None of the values below was calculated or measured; each is a machine-learned estimate of what the named method would yield. Some random noise has been added.

The segregation energy (negative when the best interface site is more stable than a site inside the semiconductor) that estimated r2SCAN assigns to the Al_i defect in the interfacial region of amorphous Hf0.7Ga0.3O1.85/SiGe3(001) (remark: an idealized interface; a learned potential made the glass) is -5.41 eV.
The estimated r2SCAN result for the minimum segregation energy (interface minus semiconductor interior, at the most favourable site) of the Ga_Si substitutional defect at the interface that SiGe(001) forms with W (remark: an idealized interface) is -0.2 eV.
With the estimated r2SCAN functional, the segregation energy (negative when the best interface site is more stable than a site inside the semiconductor) for a single vanadium interstitial at the interface between NbN and Si(001) (remark: an idealized interface) works out to about -2.7 eV.
For the best-site segregation energy of interstitial B at the buried interface of Cu3Se2-covered Si(001) (remark: an idealized interface), estimated r2SCAN yields about -3.0 eV.
For a system consisting of N at a site normally held by Si at the interface between Ca5Ge3 and Si(110) (remark: an idealized interface), the estimated r2SCAN bulk-to-interface segregation energy is -3.02 eV.
